# A fitted model's guesses for possibly hypothetical materials (not calculations)

ML-r²SCAN+rVV10 gives single-layer SnSe2 in contact with Ag (110) an unrelaxed work of separation W_sep of 1.09 J/m2.
ML-r²SCAN with HSE06 band edges gives a vacant oxygen site (VO) in Pt2PbO6 in Pbcn, #60 (remark: further charges may be stable) a (0/−) thermodynamic transition level above the valence band edge of 1.27 eV.
ML-r²SCAN+rVV10 with HSE06 band edges gives single-layer BiOCl in contact with PdTe2 (remark: this method failed a lab check) a barrier height ΦBn of 0.11 eV.
ML-DFT (r2SCAN) gives Sn2Zr3B4(01-12) surface in P-3m1, #164 a γ_surf of 1.57 J/m2.
ML-DFT (r2SCAN) predicts that AgV2Ti(104) surface in P4/nmm, #129 has a γ_surf of 1.85 J/m2.
ML-DFT (r2SCAN) predicts that ordered Cs2.5Rb2.5AsS4F2 in P-1, #2 has a high-frequency dielectric constant ε∞ (r2SCAN) of 2.90.
ML-r²SCAN+rVV10 with HSE06 band edges gives the Ca-ended orthorhombic perovskite-structured CaSnO3 (010)/Au (001) interface a barrier height ΦBn of 1.45 eV.
ML-DFT (r2SCAN) predicts that crystalline HfRe on amorphous HfO2 with 7 O/nm² between them (remark: a learned potential made the glass) has an unrelaxed work of separation of 3.98 J/m2.
ML-HSE06 + SOC gives an InxAl1−xN (x = 0.3125)/AlxGa1−xN (x = 0.3125) heterostructure grown on AlN(0001) (remark: this method failed a lab check) a CBM of Al0.3125Ga0.6875N relative to In0.3125Al0.6875N of 0.71 eV.
ML-DFT (r2SCAN) gives CaAgTlF6(100) surface in P42nm, #102 (from the bulk band edges) an E_vac − E_VBM of 7.06 eV.
ML-r²SCAN+rVV10 predicts that SnRbCsSe3 in C2/m, #12 has an estimated electronic band gap of 2.08 eV.
ML-DFT (r2SCAN) gives Li in Cu at 900 K a free energy change per solute atom on segregation from the bulk to grain boundaries of -0.23 eV.
ML-DD-RSH-CAM predicts that O vacancy in BaCa(CO3)2 in Pmc21 (remark: further charges may be stable) has a (0/−) thermodynamic transition level above the valence band edge of 7.87 eV.
ML-r²SCAN+rVV10 with HSE06 band edges gives Pm-3m RbGeI3(110) on Cmc21 Ca3Ti2O7(100) a VBM of RbGeI3 relative to Ca3Ti2O7 of 2.01 eV.
ML-DFT (r2SCAN) predicts that Tl4As2O7 in C2/c has a high-frequency dielectric constant ε∞ (r2SCAN) of 4.39.
ML-DFT (r2SCAN) predicts that Ir3U4(211) surface in I-43d, #220 has a γ_surf of 1.58 J/m2.
ML-DFT (r2SCAN) gives a neutral vacant sulfur site (Va(S)) in V2Sr3S8 in R-3m, #166 (S-rich) a ΔEf of 2.11 eV.
ML-HSE06+D3 gives a neutral vacant tellurium site (VTe) in BiYTe3 in R3m, #160 (Te-rich) a ΔEf of 2.20 eV.
ML-DFT (r2SCAN) predicts that crystalline Zr3Nb deposited on amorphous HfSiO4 (remark: a learned potential made the glass; this method failed a lab check) has an eWF of 3.93 eV.
ML-HSE06 + SOC predicts that an AlxGa1−xAs (x = 0.5)/InxGa1−xP (x = 0.25) heterostructure grown on GaAs0.875Sb0.125(001) (remark: this method failed a lab check) has a CBM of In0.25Ga0.75P relative to Al0.5Ga0.5As of -0.17 eV.
ML-hybrid DFT (HSE06) gives PtSeO4 in Imma, #74 an estimated electronic band gap of 2.96 eV.
ML-r²SCAN+rVV10 predicts that KPbAs in P63mc has a me* of 0.251 m_e.
ML-r²SCAN+rVV10 predicts that Pnma SrTa2O6(101) on P-4m2 AlInP2(112) [zincblende (110)] (remark: this method failed a lab check) has an ideal work of separation (W_sep) of 0.87 J/m2.
ML-r²SCAN+rVV10 predicts that amorphous Si12P16S53Se19 (remark: a learned potential made the glass) has a Young's modulus of 11.9 GPa.